These calculated values have been blurred a little, so none is exact

Compound & Symmetry & Case & Method & Remark & Result \\
\hline
HfO2 & Pca21 & F on O's site next to Sc on Hf's site & approximate HSE06 & - & transition level above valence band (0/-2) 5.52 eV \\
wurtzite GaN & P6_3mc, #186 & Cd replacing Ga adjacent to a vacancy on the Ga sublattice (Cd_Ga–V_Ga) & approximate HSE06 & Cd_Ga–v_Ga can rearrange into a lower defect & transition level above valence band (-2/-3) 2.07 eV \\
zinc-blende ZnSe & F-43m, #216 & interstitial W (W_i) diffusion, 1+ charge state, unpaired electrons: 1 & approximate r2SCAN & The search reached its limit of time before it had tried every likely hop, so a lower path is likelier than usual; If the spin changes on the way, to 3 unpaired electrons, the barrier in r2SCAN could be as low as 0.72 eV & migration barrier (in all three dimensions) 1.39 eV \\
tungstenite (WS2) & P6_3/mmc, #194 & C replacing S adjacent to O replacing S (C_S–O_S) & approximate HSE06 & C_S–O_S(0) has its parts in two layers; C_S–O_S(-1) has its parts in two layers & transition level above valence band (0/-1) 1 eV \\
β-Ga2O3 & - & Fe replacing Ga adjacent to N replacing O (Fe_Ga–N_O) & approximate HSE06 & - & binding energy (positive if they attract) (between neutral defects) 0.6 eV \\
4H-SiC & P63mc & P on Si's site next to P on Si's site & approximate HSE06 & - & binding energy (positive if they attract) (Fermi level at mid-gap) -0.73 eV \\
diamond cubic Si & Fd-3m & Zn on Si's site next to interstitial Na & approximate HSE06 & - & binding energy (positive if they attract) (between neutral defects) 1.98 eV \\
Si2N2O & Cmc2_1, #36 & N antisite on the O site (N_O) & approximate HSE06 & - & transition level above valence band (+1/0) 0.31 eV \\
C-type Sc2O3 & - & vacancy on the Sc sublattice adjacent to interstitial H (V_Sc–H_i) & approximate HSE06 & - & binding energy (positive if they attract) (Fermi level at mid-gap) 2.28 eV \\
alpha-Ge & - & vacancy adjacent to interstitial Li (V_Ge–Li_i) & approximate HSE06 & the atom fills the vacancy & binding energy (positive if they attract) (v_Ge(-1) + Li_i(+1) → v_Ge–Li_i(0)) 0.92 eV \\
alpha-quartz SiO2 & P3221 & As on Si's site next to S on O's site & approximate HSE06 & - & binding energy (positive if they attract) (between neutral defects) 0.83 eV \\
alpha-Al2O3 & R-3c & Ca on Al's site next to La on Al's site & approximate HSE06 & - & binding energy (positive if they attract) (Ca_Al(-1) + La_Al(0) → Ca_Al–La_Al(-1)) -0.04 eV \\
alpha-quartz GeO2 & P3_121, #152 & Al replacing Ge adjacent to a vacancy on the O sublattice (Al_Ge–V_O) & approximate HSE06 & - & binding energy (positive if they attract) (Al_Ge(-1) + v_O(+1) → Al_Ge–v_O(0)) 1.39 eV \\
cubic Y2O3 & Ia-3, #206 & vacancy on the O sublattice (V_O) & approximate HSE06 & - & transition level below conduction band (0/-1) 0.33 eV \\
sphalerite-type CdTe & - & In replacing Cd adjacent to a vacancy on the Te sublattice (In_Cd–V_Te) & approximate HSE06 & - & binding energy (positive if they attract) (Fermi level at mid-gap) -0.28 eV \\
rutile TiO2 & P42/mnm & F on O's site next to Mg on Ti's site & approximate HSE06 & sensitive to the host's soft mode; the host may rearrange around F_O–Mg_Ti(+1) & binding energy (positive if they attract) (F_O(+1) + Mg_Ti(0) → F_O–Mg_Ti(+1)) 0.31 eV \\
wurtzite ZnO & P6_3mc, #186 & diffusion of Zn-site In via Zn vacancies, 1- charge state & approximate HSE06 & - & migration barrier (within the (0 0 1) plane) 1.18 eV \\
β-Si3N4 & - & C replacing Si adjacent to Ti replacing Si (C_Si–Ti_Si) & approximate HSE06 & - & transition level below conduction band (0/-1) 1.89 eV \\
zinc-blende SiGe & F-43m & B on Si's site next to interstitial H, an ordered alloy & approximate HSE06 & B_Si–H_i(0) can rearrange into a lower defect; B_Si–H_i(-2) can rearrange into a lower defect; at or just beyond a band edge in HSE06 & transition level above valence band (0/-2) 1.21 eV \\
zinc-blende BN & F-43m, #216 & interstitial Ti (Ti_i) diffusion, 2+ charge state & approximate HSE06 & - & migration barrier (in all three dimensions) 1.67 eV \\
ordered Hf0.5Zr0.5O2 & Pc, #7 & Ta replacing Hf adjacent to a vacancy on the Hf sublattice (Ta_Hf–V_Hf), atomically ordered alloy & approximate HSE06 & the host may rearrange around Ta_Hf–v_Hf(0); the host may rearrange around v_Hf(-1); v_Hf can rearrange into a lower defect & binding energy (positive if they attract) (Ta_Hf(+1) + v_Hf(-1) → Ta_Hf–v_Hf(0)) 0.72 eV \\
ordered zinc-blende In0.5Ga0.5As & P-4m2, #115 & diffusion of As-site N via As vacancies, 1+ charge state & approximate HSE06 & - & migration barrier (along [1 0 0]) 2.26 eV \\
monoclinic ZrO2 & P2_1/c, #14 & C replacing O adjacent to a vacancy on the O sublattice (C_O–V_O) & approximate HSE06 & C_O–v_O(+8) is lower with its parts further apart; the host may rearrange around C_O–v_O(+8); C_O–v_O(+8) may not be converged; C_O(+6) may not be converged & binding energy (positive if they attract) (Fermi level at the host's own trapped hole's level) -1.74 eV \\
cubic diamond (C) & - & Be on a lattice site adjacent to Mg on a lattice site (Be_C–Mg_C) & approximate HSE06 & - & transition level above valence band (0/-1) 2.05 eV \\